Estimates, from a fitted model

For each compound: ML-estimated enthalpy of formation [eV/atom]; ML-estimated bulk modulus K [GPa]
Fe2Te3O8: -1.30 41.0
AuBr2: -0.17 14.9
La6Te5: -1.66 57
YAs2: -1.05 76
Lu9Ni11: -0.48 100
KCu3F7: -2.10 45.8
SeF4: -1.68 10.8
Ni4Al11: -0.42 118
KH2Cl3: -1.26 12.5
La4In3: -0.55 47.7
Pd0.9Cu0.1: -0.04 186
RhSi3: -0.15 135
RbGd2F7: -4.13 65
Ag2Bi: 0.06 73
Ba2As2S3O14: -2.03 44.1
NiH2F2O: -1.68 51
Ce3I30Na3Rb10Te2: -1.37 11.4
Ni(ClO3)2 (P21): -0.31 27.1
HfIr: -0.98 213
ScI3: -1.40 13.9
MnNbO4: -2.57 159
Cd5Sb3: -0.06 44.4
InS2: -0.58 52
Hf0.17Ge1.83O4: -2.10 117
PrFeS3: -1.51 77
SiAl3: -0.02 79
SrInBO4: -2.68 108
CoAl2: -0.40 131
DyCu1.72Ga10.28: -0.24 80
SiGeRuS6: -0.57 25.5
Be3As2: -0.28 83
Gd2AlAg5F14: -2.77 67